Surrogate-model predictions

film of cubic ErSb(100) on hexagonal Ta<sub>5</sub>N<sub>6</sub>(0001) by ML-r²SCAN+rVV10 => ideal work of separation (W<sub>sep</sub>) 1.98 J/m²